Estimates from a network trained on simulations.

ML-r2SCAN+rVV10 on a learned potential's paths gives selenium vacancy migration in Rb2Be3Se4 (Ibam) (ion charge: -2, path: the easiest) a diffusion barrier of 1.1 eV. ML-r2SCAN gives FeTiCoP amorphous alloy (atomic ratio Fe:Ti:Co:P = 69:9:7:15) (remark: a learned potential made the glass) a density of 7.0 g cm⁻³. ML-HSE06 predicts that the Al_Zr defect in ZrO2 (P21/c) (remark: further charges may be stable) has a (+/0) level relative to the valence band maximum of 0.8 eV. ML-r2SCAN predicts that a GaLu/a-Al2O3 stack (remark: a learned potential made the glass; this method failed a lab check) has an effective work function (EWF) of 3.5 eV. ML-r2SCAN+rVV10 with HSE06 band edges gives Sn(100) bonded to Zr-terminated SrZrO3(010) (orthorhombic perovskite type) an n-type Schottky barrier of 1.7 eV. ML-DD-RSH-CAM predicts that the As_O defect in C6H3Cl2OTl (P21/c) (remark: further charges may be stable) has a (+/0) level relative to the valence band maximum of 1.3 eV. ML-r2SCAN+rVV10 with HSE06 band edges gives tetragonal MgGeAs2(001)/rhombohedral BaTiO3(11-20) a VBO (MgGeAs2 − BaTiO3) of 3.1 eV. an ML model of a dielectric-dependent hybrid + SOC predicts that β-AlGa0.75In0.25O3/β-In0.5Al0.5GaO3 (substrate: β-AlGaO3(001)) (remark: this method failed a lab check) has a VBO (β-AlIn0.25Ga0.75O3 − β-Al0.5In0.5GaO3) of -0.4 eV.